Estimated by a model fitted to DFT

Calculations on a Mg atom occupying a C site paired with a Cu atom at an interstitial site in diamond with ML-HSE06 yield a binding energy (positive if they attract) (between neutral defects) of 4.75 eV.
Calculations on a complex of Ga in place of one N atom and Mo at a B site in bulk hexagonal BN with surrogate HSE06 yield a binding energy (positive if they attract) (Ga_N(0) + Mo_B(+1) → Ga_N–Mo_B(+1)) of 3.27 eV.
With ML-predicted HSE06, we obtain for Lu on Ga's site next to Zr on Ga's site in zinc-blende GaSb a defect-pair binding energy for Lu_Ga(0) + Zr_Ga(+1) → Lu_Ga–Zr_Ga(+1) of 0.02 eV.
Calculations on a complex of substitutional Hf on the Si sublattice and N at a Si site in silicon with estimated HSE06 yield a binding energy (positive if they attract) (Hf_Si(0) + N_Si(-1) → Hf_Si–N_Si(-1)) of 1.37 eV.
With ML-predicted HSE06, we obtain for a nearest-neighbor pair of Ga substituting for Si and a Bi atom occupying a Si site in 4H-SiC a binding energy evaluated at the conduction band's bottom of -0.34 eV.
With ML-predicted HSE06, we obtain for Cd on Ga's site next to Zr on Ga's site in zinc-blende GaP [F-43m] a neutral-state association energy of 2.27 eV.
Calculations on the O vacancy with Ga at a site normally held by In as its nearest neighbour in InGaZnO4 [P2/m] (an ordered alloy) with surrogate HSE06 yield a complex binding energy, Ga_In(0) + v_O(+2) → Ga_In–v_O(+2) of 0.16 eV.
With ML-predicted HSE06, we obtain for a complex of an extra Fe atom between lattice sites and As at a site normally held by Cu at nearest-neighbour separation in cuprite (Cu2O) a binding energy (positive if they attract) (between neutral defects) of 0.48 eV.